Crystal  Space group  System  Method  Remark  Result
SrO(100) [Fm$\bar{3}$m] on BaZrN$_{2}$(001) [P4/nmm]  -  -  ML-r2SCAN+rVV10  this method failed a lab check  work of separation 0.6 J/m²
S$_{5}$Sc$_{7}$Se$_{3}$  #72  -  ML-r2SCAN+rVV10  -  predicted band gap 0.0 eV
Fm-3m HfN(100) on I41/amd ZrSiO4(110)  -  -  ML-r2SCAN+rVV10 with HSE06 band edges  this method failed a lab check  electron barrier 1.1 eV
stack of two MnO$_{3}$F monolayers  -  -  ML-r2SCAN+rVV10  this method failed a lab check  work of separation 0.27 J/m²
crystalline Zn$_{3}$TiN$_{4}$ on top of HfO$_{2}$  -  -  ML-r2SCAN  a learned potential made the glass; this method failed a lab check  effective work function 4.1 eV
Ti3Zr on amorphous SiO2  -  -  ML-r2SCAN  a learned potential made the glass; this method failed a lab check  effective work function 3.7 eV
F in Co at 500 K  -  -  ML-r2SCAN  -  free energy of segregation to grain boundaries -1.3 eV
SrTl(110) [Pm$\bar{3}$m]/KHgF$_{3}$(110) [Pm$\bar{3}$m] contact  -  -  ML-r2SCAN+rVV10 with HSE06 band edges  this method failed a lab check  electron barrier 0.0 eV
Al$_{2}$Te$_{4}$Zn  #121  -  ML-HSEsol  without LO-TO splitting  highest zone-center phonon frequency 348 cm⁻¹
amorphous Ti53Al27Hf20 oxide  -  -  ML-r2SCAN with HSE06's shift  a learned potential made the glass; this method failed a lab check  predicted Tauc gap 4.2 eV
Y7LuBi16Sb8O48  Cc  at 300 K  ML-r2SCAN  -  isotopically pure lattice thermal conductivity 1.1 W/(m K)
V11Ga8  Pnma  (001) surface  ML-r2SCAN  -  work function 4.3 eV
Al(100) [Fm$\bar{3}$m] on FeSi(100) [P2$_{1}$3]  -  -  ML-r2SCAN+rVV10  this method failed a lab check  work of separation 3.6 J/m²
Sc(0001) on Si3N4(10−10) (β-silicon nitride structure)  -  -  ML-r2SCAN+rVV10 with HSE06 band edges  -  electron barrier 2.8 eV
PdSe$_{3}$Y$_{2}$  #62  -  ML-r2SCAN+rVV10  -  shear modulus 30 GPa
CaO$_{3}$Ru  #14  phosphorus replacing oxygen  ML-r2SCAN with HSE06 band edges  further charges may be stable  transition level above valence band (0/-1) 1.1 eV
OSeZr  #198  -  ML-r2SCAN  without LO-TO splitting  highest zone-center phonon frequency 523 cm⁻¹
VP$_{4}$/6H-SiC(000$\bar{1}$) interface  -  -  ML-r2SCAN  -  interface energy 1.7 J/m²
InP/InAlAs (62.5% In) interface, (001) orientation, at the in-plane lattice constant of AlAs$_{0.4375}$Sb$_{0.5625}$  -  -  ML-HSE06 + spin-orbit coupling  this method failed a lab check  electron barrier from the first layer into the second 0.0 eV
1L ZrS$_{3}$ contacted by Mo(111)  -  -  ML-r2SCAN+rVV10  -  unrelaxed work of separation 5.2 J/m²
BaGeTe3  Pnma  (201) surface  ML-r2SCAN  -  surface energy 0.3 J/m²
AlGaAs (43.75% Al)/AlPSb (62.5% Sb) interface, (001) orientation, at the in-plane lattice constant of Ge$_{0.9}$Sn$_{0.1}$  -  -  ML-HSE06 + spin-orbit coupling  this method failed a lab check  hole barrier from the first layer into the second -0.3 eV
As$_{2}$GeO$_{5}$  #62  -  ML-r2SCAN+rVV10  -  mean electron effective mass 0.9 electron masses
AlCu$_{8}$Sr$_{3}$  #160  -  ML-r2SCAN  -  predicted band gap 0.0 eV
InAlAs (31.25% In)/AlAsSb (25% Sb) interface, (110) orientation, at the in-plane lattice constant of AlAs$_{0.375}$Sb$_{0.625}$  -  -  ML-HSE06 + spin-orbit coupling  this method failed a lab check  hole barrier from the first layer into the second -0.1 eV
YPd$_{3}$/AlN(10$\bar{1}$0) interface  -  -  ML-r2SCAN  -  interface energy 1.7 J/m²
Ba23Sr8PdO32  P4/mmm  -  ML-r2SCAN  -  predicted band gap 1.2 eV
GaGe$_{2}$InLa  #119  -  ML-r2SCAN  -  plasma frequency 5.1 eV
Ag$_{2}$NiO$_{6}$Te  #2  -  ML-r2SCAN+U and HSE06  -  electronic permittivity 6.7
MgTi$_{2}$Zr  #99  -  ML-r2SCAN  -  predicted band gap 0.0 eV
IrLi$_{3}$Ni$_{2}$O$_{8}$Zn$_{2}$  #35  -  ML-r2SCAN+U  -  shear modulus 68 GPa
Al$_{2}$GeSb$_{2}$  #4  -  ML-r2SCAN+rVV10  -  mean electron effective mass 0.3 electron masses